Estimated by a model fitted to DFT

crystal & method & work of separation W_sep [J/m²] \\
\hline
FeNi (101) deposited on Dy (0001) & ML-estimated r2SCAN+rVV10 & 3.4 \\